compound	space group	theory	effective mass (holes) [m_e]
Mg1 O4 Sc2	Pbcm	ML-r2SCAN+U	2.29
Cs3La2ZrCdF15	Imm2	ML-r2SCAN meta-GGA	14.9
CsBH4	P42/nmc	ML-r2SCAN meta-GGA	3.3
Ti2O(AsO4)2·2H2O	P-1	ML-r2SCAN meta-GGA	6.7
Cu3 S2 Se2 V1	Cmm2	ML-r2SCAN meta-GGA	0.70
C10H8N2Se2	C222_1	ML-r2SCAN+rVV10	4.4
KRhP2O7	P21/c	ML-r2SCAN+rVV10	5.6
Cl6 Ir1 Na1 Ni1	P312	ML-r2SCAN+U+rVV10	4.0
Cu1 K1 Np1 S3	Cmcm	ML-r2SCAN+rVV10	3.13
Ag3 Br7 F6 K5 Nb1	P6_3mc	ML-r2SCAN meta-GGA	1.99
B2 Ba1 H14 N2	Pnc2	ML-r2SCAN+rVV10	3.02
Au1 In1 O6 Te1	I-4m2	ML-r2SCAN+U	3.13
Bi4 Ca1 O11 Si2	Pc	ML-r2SCAN+U	4.4
Br3 Li6 Se4 V1	R3	ML-r2SCAN meta-GGA	2.76
Sr2Ca(AsO4)2	P3	ML-r2SCAN meta-GGA	10.4
Be3 Cs3 Nb3 S15 Y2	P1	ML-r2SCAN+rVV10	2.03
Ba2CaLa3Te3As3	Imm2	ML-r2SCAN+rVV10	0.55
C12H12Ge2N4	P2_1/c	ML-r2SCAN+rVV10	4.0
Ag4 F19 Gd1 Zr3	P-31m	ML-r2SCAN+rVV10	18.5
AgRuO(PO4)	Pmc21	ML-r2SCAN+rVV10	3.4
Ag2ScBO4	I-4	ML-r2SCAN meta-GGA	4.2
Al24 Bi1 P21 Sb2	F-43m	ML-r2SCAN meta-GGA	0.90
Al1 Fe1 H6 Na1	F-43m	ML-r2SCAN meta-GGA	12.7
Ti5MnH14C5O9	P-1	ML-r2SCAN+rVV10	16.0
C14H10BrN3	Cc	ML-r2SCAN+rVV10	7.9
Eu1 Rb1 Sb1	P4/nmm	ML-r2SCAN+rVV10	39
RbCs2Ga3F12	R-3m	ML-r2SCAN meta-GGA	18.7
Ba1 S3 Te1	Pnma	ML-r2SCAN+rVV10	1.21
MgTeO3·6H2O	R3	ML-r2SCAN+rVV10	8.2
Ba5 Co5 O14	C2	ML-r2SCAN+U	12.8
Fr2NaCuF6	Fm-3m	ML-r2SCAN meta-GGA	12.7
Mo1 Ni1 O6 Ti1	P2/c	ML-r2SCAN+U	3.9